# Machine-learning estimates for real and hypothetical materials (not simulated directly)

Ca2TaFe8CoSn13 [R3], (10-17) surface | ML-r2SCAN+rVV10 | surface formation energy 1.08 J/m^2
single-layer ZrNCl/Os(0001) | ML-r2SCAN+rVV10 with HSE06 band edges (remark: this method failed a lab check) | φ_Bn 0.36 eV
F-43m InP(110) grown on C2/c LuNbO4(010) | ML-r2SCAN+rVV10 with HSE06 band edges | valence band lineup (InP measured from LuNbO4) 3.21 eV
triclinic ordered CaYSi0.5Ge0.5BO6 [P-1] | ML-DFT (r2SCAN) (remark: without LO-TO splitting) | ω_max(Γ) 1141 cm-1
monoclinic WRe3Se4S4 [C2/c] | ML-hybrid DFT (HSE06) | predicted band gap 1.38 eV
rhombohedral La6TeO12 [R-3] | ML-r2SCANh | ΔH_f -3.28 eV atom⁻¹
Tc5NiIr2 [Amm2], neutral Ni vacancy, Ni-rich | ML-DFT (r2SCAN) | defect formation energy 2.39 eV
(20-1)-oriented monoclinic ordered Ba0.5Sr1.5Pt surface [C2/m] | ML-r2SCAN+rVV10 | E_vac − E_F 2.59 eV
P-3m1 Cs2PtC2(11-20) on P21/c Ca3WO6(001) | ML-r2SCAN+rVV10 with HSE06 band edges | valence band lineup (Cs2PtC2 measured from Ca3WO6) 3.11 eV
GaRhO3 [P63/mmc] | ML-r2SCAN and HSE06 | static dielectric constant ε_0 10.6
(101)-oriented triclinic NaTbAs2S6 surface [P-1] | ML-DFT (r2SCAN) | surface formation energy 0.24 J/m^2
Ge18Te18S64 glass | ML-r2SCAN+rVV10 (remark: a learned potential made the glass) | ΔE_f -0.10 eV atom⁻¹
interface of In0.375Ga0.625As0.0625Sb0.9375 with In0.25Al0.25Ga0.5Sb on AlAs0.8125P0.1875(001) | ML-HSE06 with spin–orbit coupling (remark: this method failed a lab check) | valence band lineup (In0.375Ga0.625As0.0625Sb0.9375 measured from In0.25Al0.25Ga0.5Sb) 0.12 eV
orthorhombic CsBa9Sr7Ti9F53 [Pmm2] | ML-r2SCAN+U | m_h* 22.8 m_0
tetragonal SrY2Ge4O12 [P4/nbm] | ML-DFT (r2SCAN) | m_h* 4.3 m_0
(010)-oriented monoclinic BiGdO3 surface [C2/m], from the bulk band edges | ML-hybrid DFT (HSE06) | E_vac − E_VBM 5.07 eV